Machine-learning estimates, not calculations

| Formula | Symmetry | Case | Functional | Remark | Result |
|---|---|---|---|---|---|
| zinc-blende InP | F-43m | N on P's site next to a vacancy of P | surrogate HSE06 | - | binding energy (positive if they attract) (N_P(0) + v_P(+1) → N_P–v_P(+1)) 0.14 eV |
| β-Ga2O3 | C2/m | P on Ga's site next to Ti on Ga's site | ML-HSE06 | - | binding energy (positive if they attract) (Fermi level at mid-gap) -0.5 eV |
| diamond-cubic silicon | - | aluminum diffusing interstitially, q=+3 | estimated HSE06 | - | migration barrier 1.29 eV |
| wurtzite GaN | P63mc | Zr on Ga's site next to interstitial Li | surrogate HSE06 | - | binding energy (positive if they attract) (Zr_Ga(+1) + Li_i(+1) → Zr_Ga–Li_i(+2)) -0.37 eV |
| 4H-silicon carbide | - | fluorine–phosphorus defect pair (F_{Si}–P_{C}) | ML-HSE06 | shallow levels aren't counted | transition level below conduction band (+2/+1) 1.86 eV |
| Y2O3 | Ia-3 | Pd migration by the interstitial mechanism, bixbyite, charge +1 | ML-estimated r2SCAN | - | migration barrier 0.86 eV |
| MgO | Fm-3m | Cd on Mg's site next to F on O's site | estimated HSE06 | shallow levels aren't counted | transition level below conduction band (+1/0) 0.92 eV |
| monoclinic zirconia | P2₁/c, monoclinic | germanium–lithium defect pair (Ge_{Zr}–Liᵢ) | surrogate HSE06 | shallow levels aren't counted | transition level above valence band (+1/-1) 3.55 eV |
| CuAu-I ordered In₀.₅Ga₀.₅As | P4̄m2, tetragonal | barium–magnesium defect pair (Ba_{In}–Mg_{Ga}), chemically ordered alloy | surrogate HSE06 | - | binding energy (positive if they attract) (Ba_In(+1) + Mg_Ga(-1) → Ba_In–Mg_Ga(0)) 0.33 eV |
| hafnium oxide (HfO₂) | Pca2₁, orthorhombic | silicon–tungsten defect pair (Si_{Hf}–W_{Hf}) | ML-estimated HSE06 | shallow levels aren't counted | transition level above valence band (-2/-3) 5.19 eV |
| boron nitride (BN) | F4̄3m, cubic | oxygen–yttrium defect pair (O_{N}–Y_{B}) | estimated HSE06 | - | binding energy (positive if they attract) (between neutral defects) 1.97 eV |
| hexagonal La2O3 | P-3m1 | As on O's site next to Zr on La's site | ML-HSE06 | - | binding energy (positive if they attract) (between neutral defects) 3.07 eV |